Estimated by a model fitted to DFT

Formula & Symmetry & Case & Method & Remark & Result \\
\hline
α-Al2O3 & - & F on O's site next to P on O's site & ML-HSE06 & shallow levels aren't counted & thermodynamic +5/+4 level above the valence band 0.48 eV \\
Hf0.5Zr0.5O2 in hafnia's polar orthorhombic form, with Hf and Zr in alternate (001) planes & - & substitutional Sc on the Hf site and the W_Hf substitutional defect on neighbouring sites & estimated HSE06 & shallow levels aren't counted & ε(-4/-5) − E_V 5.44 eV \\
monoclinic HfO2 & - & N in place of one O atom paired with Na in place of one Hf atom & ML-HSE06 & shallow levels aren't counted & location of ε(0/-1) above the valence band edge 2.28 eV \\
ZrSiO4 & I41/amd & titanium at a zirconium site next to a Zn_Zr substitution & ML-HSE06 & shallow levels aren't counted & E(-2/-3) − E_VBM 4.6 eV \\
Si-I & - & Cl_i-Li_i complex & estimated HSE06 & shallow levels aren't counted & +1/0 level, VBM-referenced 0.82 eV \\
hexagonal GaN & - & complex of an extra Mn atom between lattice sites and interstitial Cu at nearest-neighbour separation & ML-estimated HSE06 & shallow levels aren't counted & transition level above valence band (+3/+2) 1.01 eV \\
bulk 2H-MoS2 & - & nearest-neighbour configuration of Li on the Mo sublattice and one Be atom in place of a host Mo atom & estimated HSE06 & shallow levels aren't counted & ε(-2/-3) − E_V 1.16 eV \\
zinc-blende ZnSe & - & Be_Zn-Si_Zn pair & ML-HSE06 & shallow levels aren't counted & E(+2/0) − E_VBM 1.99 eV \\
monoclinic ZrO2 & - & La on Zr's site next to interstitial Na & estimated HSE06 & shallow levels aren't counted & thermodynamic charge transition level (+1/0) from the valence band 0.6 eV \\
zinc-blende InP & F-43m & As-on-In substitution and O at a site normally held by P side by side & surrogate HSE06 & shallow levels aren't counted & transition level above valence band (0/-1) 1.31 eV \\
orthorhombic Si2N2O & - & B on Si's site next to Hf on Si's site & surrogate HSE06 & shallow levels aren't counted & (+1/0) level measured from the valence band maximum 0.35 eV \\
cuprite Cu2O & - & nearest-neighbor pair of an Y_Cu substitution and an I_O substitution & ML-estimated HSE06 & shallow levels aren't counted & thermodynamic charge transition level (+1/0) from the valence band 1.62 eV \\
bulk hexagonal BN & - & complex of Al at a B site and a S_N substitution & estimated HSE06 & shallow levels aren't counted & ε(0/-1) referenced to the valence band edge 3.84 eV \\
rhombohedral LaAlO3 & R-3c & nearest-neighbor pair of Y at an Al site and Cu in place of one La atom & ML-HSE06 & shallow levels aren't counted & 0/-1 ionization level above the VBM 1.12 eV \\
zinc-blende AlAs & F-43m & Ca_Al substitutional defect and C on the As sublattice on neighbouring sites & surrogate HSE06 & shallow levels aren't counted & transition level for 0/-1 relative to the VBM 0.34 eV \\
MgO & Fm-3m & single Be interstitial and the Cl_i defect on neighbouring sites & ML-estimated HSE06 & shallow levels aren't counted & transition level above valence band (+3/+2) 2.25 eV \\